Every entry in this file is a machine-learned estimate of what the listed functional would return, not a calculated or measured result. Some random noise has been added.

As for a Br–Sn defect pair (BrSi–SnSi) in diamond cubic elemental silicon (Fd3̄m, No. 227), the binding energy (positive if they attract) (between neutral defects) with surrogate hybrid DFT (HSE06) comes out at about 0.9 eV.
Within surrogate DFT (r2SCAN), the best-site segregation energy for the Ni3Ge/Si (110) interface with As substituting for Si (remark: an idealized interface) comes to -0.9 eV.
For an interface holding 5.7 H atoms per square nanometre between Ru (0001) and β-silicon nitride-structured Si3N4 (10-10) (remark: not checked against measurements), the surrogate DFT (r2SCAN) interfacial work of separation (both surfaces relaxed, impurity retained by the one that binds it more strongly) is 1.2 J/m².
Using surrogate hybrid DFT (HSE06), we find that the binding energy for neutral defects (positive = bound) for a defect pair of an Au dopant on a Si site and a Cd dopant on a Ge site in zinc-blende SiGe (alloy with ordered site occupancy) is about 1.41 eV.
Checked the surrogate DFT (r2SCAN) segregation energy per dopant atom for the Sn_Si substitutional defect where Mg0.8Al0.2O1.1 meets Si (001) (remark: an idealized interface; a learned potential made the glass) and got -0.4 eV.
The surrogate hybrid DFT (HSE06) data give the binding energy E$_b$ for neutral defects (energy released on pairing) for Ag on Ti's site next to interstitial Al in tetragonal SrTiO3 (I4/mcm) as 6.7 eV.
For an added N atom on top of the layer paired with an added Cl atom on top of the layer at nearest-neighbour distance in monolayer MoTe2, the pair binding energy (neutral charge states, negative if unbound) expected from surrogate hybrid DFT (HSE06) is -0.2 eV.
In this work, the complex binding energy (neutral pair from neutral constituents, energy released on pairing) for a vacancy of O next to interstitial Nb in rutile GeO2 (P42/mnm) at the surrogate hybrid DFT (HSE06) level is about 2.52 eV.
Entry for the fluorine interstitial next to indium on a lattice site in C (Fd-3m): surrogate hybrid DFT (HSE06) binding energy (neutral defects, isolated defects minus complex) = about 2.1 eV.
The value we adopt for the surrogate r2SCAN+rVV10 relaxed separation work (lower of the values for leaving the impurity on the film or on the substrate) of Na (110) in contact with N-terminated tungsten carbide-structured TaN (0001) across an interface containing 10.1 B atoms per square nanometre (remark: this method has passed no lab check, and failed one on pairs that react) is about 1.5 J/m².
In the surrogate hybrid DFT (HSE06) description of the Zr-Pt pair (Zr_i–Pt_Ga) in GaSb-I, the binding energy Eb for neutral defects (> 0 is attractive) is 1.5 eV.
Surrogate hybrid DFT (HSE06) incremental binding energy (separate cluster and interstitial minus the combined complex, all neutral) for the complex formed when interstitial Mo joins a complex of one vacancy and three Zn on adjoining lattice sites in diamond-cubic Ge (Fd-3m): 2.06 eV.
